At the ML-r2SCAN with HSE06 band edges level, B_P in SrP10 (Cmc2_1) (remark: further charges may be stable) shows a transition level above valence band (0/-1) of 1.07 eV.
At the ML-r2SCAN+rVV10 level, Ca2PbF6 (I4/mmm) shows a hole mass of 2.12 m_e.
According to ML-DFT-HSE06, YHCl2 (P3m1) has a predicted band gap of 5.48 eV.
At the ML-DFT-r2SCAN level, PdAu3 (R3m) shows a bulk modulus of 161 GPa.
According to ML-DFT-HSE06, CH3NdO7S (P4_1) (remark: 4f levels left out) has a predicted band gap of 6.59 eV.
At the ML-DFT-r2SCAN level, Y2Pt2C3 (C2/m) shows a shear modulus of 65 GPa.
At the ML-DFT-r2SCAN level, the dilute limit of Si doping in silver (P6_3/mmc) shows a heat of solution from its element of 0.79 eV.
At the ML-r2SCAN with HSE06 band edges level, Fe on Ge's site in Cd8GeS6 (Pna21) (in the growth that favours it most) (remark: further charges may be stable) shows a formation energy with Fermi level in mid gap of 1.00 eV.
According to ML-DFT-r2SCAN, the (110) surface of Tl2MgZrS4 (I-4) has an ionization energy of 5.83 eV.
According to ML-DFT-HSE06, Ga3Sn5F19 (I4cm) has a predicted band gap of 5.15 eV.
According to ML-r2SCAN with HSE06 band edges, Pm_i in YPmO3 (Pnma) (remark: further charges may be stable; 4f levels left out) has a transition level above valence band (+1/0) of 4.90 eV.
According to ML-r2SCAN+rVV10 with HSE06 band edges, a hexagonal K3P (0001)/rhombohedral ZnGeO3 (0001) junction has a valence offset (film less substrate) of 3.55 eV.
At the ML-r2SCAN+rVV10 level, single-layer PbI2 on a Pt (111) electrode shows a unrelaxed work of separation of 0.57 J/m².
According to ML-HSE06 with spin–orbit coupling, Ge0.90625Sn0.09375/Zn0.5Cd0.5S0.25Se0.75 on Si0.75Ge0.25(001) (remark: this method failed a lab check) has a hole barrier from the first layer into the second of 1.66 eV.
At the ML-r2SCAN+rVV10 with HSE06 band edges level, Immm Na2PtO2(001) on P63mc CdSe(10-10), fit 2 shows a valence offset (film less substrate) of 0.78 eV.
At the ML-r2SCAN+rVV10 with HSE06 band edges level, single-layer WSe2 on a Ca2N electrode (remark: this method failed a lab check) shows an electron barrier of 0.58 eV.
According to ML-r2SCAN+rVV10, a (10-12)-oriented surface of Y5N3 (P6_3/mcm) has a work function of 2.91 eV.
At the ML-DFT-r2SCAN level, a (10-17)-oriented surface of Li4MnSbAs (R3m) shows a surface energy of 0.53 J/m².
According to ML-r2SCAN+rVV10, a (0001)-oriented surface of LiLaS2 (R-3m) has a surface energy of 0.41 J/m².
At the ML-DFT-r2SCAN level, crystalline Ru3W on amorphous SiO2 (remark: a learned potential made the glass) shows a unrelaxed work of separation of 1.08 J/m².
At the ML-r2SCAN+rVV10 level, bilayer CuTe2Cl (remark: this method failed a lab check) shows a work of separation of 0.329 J/m².
According to ML-r2SCAN with HSE06's shift, amorphous Ga0.46Te0.28Se0.26 (remark: a learned potential made the glass; this method failed a lab check) has a predicted Tauc gap of 1.24 eV.
According to ML-DFT-r2SCAN, La2LuSnO (P4/mmm) has a formation energy of -1.64 eV per atom.
At the ML model of a dielectric-dependent hybrid with spin–orbit coupling level, the SrTi0.25Hf0.75O3/Sr0.5Ba0.5HfO3 interface grown on Ba0.5Ca0.5HfO3(001) (remark: this method failed a lab check) shows an electron barrier from the first layer into the second of 1.00 eV.